These calculated values have been blurred a little, so none is exact.

As for Cu migration by the interstitial mechanism in SnO (P4/nmm, tetragonal, charge +1), the migration barrier in the (0 0 1) plane with approximate DFT-r2SCAN comes out at about 0.73 eV.
In this work, the migration barrier in all three dimensions for Sn migration by the interstitial mechanism in GaP (F-43m, zinc-blende, charge +2) at the approximate DFT-r2SCAN level is about 1.06 eV.
For diffusion of interstitial iron in bulk 2H-molybdenum disulphide (q = +1, unpaired electrons: 3), approximate DFT-HSE06 gives the migration barrier in the (0 0 1) plane as 0.22 eV.
Within the approximate DFT-r2SCAN approximation, the migration barrier in all three dimensions for diffusion of interstitial sodium in cuprite copper(I) oxide (q = +1) takes the value 0.19 eV.
Here the migration barrier in all three dimensions for diffusion of interstitial cobalt in zinc-blende boron nitride (q = +1, unpaired electrons: 2) is given by approximate DFT-r2SCAN as 1.2 eV.
With the approximate DFT-r2SCAN functional, the migration barrier Em in the [0 0 1] direction for diffusion of interstitial tin in β-silicon nitride (q = +2) works out to 0.44 eV.
Note that the approximate DFT-r2SCAN migration barrier in all three dimensions for diffusion of interstitial boron in fcc iridium is about 2.17 eV.
